Machine-learning estimates, not calculations

## monoclinic HfO2 [P21/c], B on Hf's site next to Lu on Hf's site
ML-predicted HSE06 hybrid DFT results
binding energy of the complex for Fermi energy at the conduction band edge (positive if bound): -0.34 eV